Surrogate-model predictions

Mo on C's site next to a vacancy of C in 4H-SiC (P63mc) was studied in ML-estimated HSE06 hybrid DFT, where its pair binding energy (E<sub>F</sub> at midgap, isolated defects minus complex) equals 2 eV.

Within ML-estimated HSE06 hybrid DFT, Ca<sub>Hf</sub>–Ca<sub>Hf</sub> in monoclinic HfO<sub>2</sub> (P2<sub>1</sub>/c) is found to have a pair binding energy (Ca<sub>Hf</sub><sup>×</sup> + Ca<sub>Hf</sub><sup>×</sup> + h⁺ ⇌ (Ca<sub>Hf</sub>–Ca<sub>Hf</sub>)<sup>•</sup>, isolated defects minus complex) of 0.81 eV.

Li<sub>Ga</sub>–O<sub>i</sub> in hexagonal GaN was studied in estimated HSE06 hybrid DFT, where its pair binding energy (Li<sub>Ga</sub>′′ + O<sub>i</sub><sup>×</sup> ⇌ (Li<sub>Ga</sub>–O<sub>i</sub>)′′, isolated defects minus complex) equals 0.77 eV.

Within estimated HSE06 hybrid DFT, S on Si's site next to interstitial vanadium (V, which isn't a vacancy) in diamond cubic Si (Fd-3m) is found to have a pair binding energy (S<sub>Si</sub><sup>×</sup> + vanadium<sub>i</sub><sup>•</sup> ⇌ (S<sub>Si</sub>–vanadium<sub>i</sub>)<sup>•</sup>, isolated defects minus complex) of 1.6 eV.